Learned estimates of DFT results for possibly hypothetical materials (not calculations)

With ML-DFT-HSE06, we obtain for GeIn₈O₂₃Ru₂V₂ (space group Cm) an optical reflectivity at photon energies below Eg of 0.135. With ML-DFT-HSE06, we obtain for Cd₄Sb₂Te (space group I4̄2d) an optical reflectivity at photon energies below Eg of 0.297. Calculations on GeO₄Tc (space group I4₁md) with ML-DFT-r2SCAN yield an optical reflectivity at photon energies below Eg of 0.195. Calculations on Cu5AsPO10 (space group P21/c) with ML-DFT-HSE06 yield an optical reflectivity at photon energies below Eg of 0.106.